Estimated by a model fitted to DFT

wurtzite aluminum nitride, vanadium interstitial paired with a substitutional Sc impurity at the Al site by estimated HSE06 -> complex binding energy (> 0 is attractive) for (Sc_{Al}–vanadium_{i})[+2] from Sc_{Al}[0] + vanadium_{i}[+2] 0.29 eV
alpha-germanium, Cu-B pair (Cu_{i}–B_{Ge}) by ML-HSE06 -> complex binding energy (> 0 is attractive) for (B_{Ge}–Cu_{i})[0] from B_{Ge}[-1] + Cu_{i}[+1] 0.39 eV
HfZrO4 [Pc], Ga on O's site next to La on Hf's site, an ordered alloy by ML-HSE06 -> complex binding energy (> 0 is attractive) for (Ga_{O}–La_{Hf})[0] from Ga_{O}[+1] + La_{Hf}[-1] 0.79 eV
monoclinic hafnia [P21/c, monoclinic], Se-P pair (Se_{O}–P_{Hf}) by ML-estimated HSE06 -> complex binding energy (> 0 is attractive) for (P_{Hf}–Se_{O})[+5] from P_{Hf}[+1] + Se_{O}[+4] 1.34 eV
θ-Al2O3 [C2/m], Ca on Al's site next to interstitial H by surrogate HSE06 -> complex binding energy (> 0 is attractive) for neutral pair from neutral constituents 5.57 eV
cubic BN (boron nitride) [F-43m, cubic], Sc-P pair (Sc_{B}–P_{B}) by ML-HSE06 -> complex binding energy (> 0 is attractive) for (P_{B}–Sc_{B})[+2] from P_{B}[+2] + Sc_{B}[0] 0.15 eV
zinc-blende ZnSe, Zr-F pair (Zr_{Zn}–F_{Se}) by ML-estimated HSE06 -> complex binding energy (> 0 is attractive) for (F_{Se}–Zr_{Zn})[-1] from F_{Se}[-1] + Zr_{Zn}[0] 1.13 eV
ceria (cerium dioxide) [Fm-3m, cubic], Cl-N pair (Cl_{i}–N_{O}) by estimated HSE06 -> complex binding energy (> 0 is attractive) for (N_{O}–Cl_{i})[0] from N_{O}[-1] + Cl_{i}[+1] 0.93 eV